Values estimated by a neural network:

When a H atom occupying an O lattice site (H_{O}) in orthorhombic Al2MgO4 (space group Imma, orthorhombic) is calculated with ML-DFT-HSE06 (remark: further charges may be stable), the (+1/0) defect level above the top of the valence band is 5.5 eV.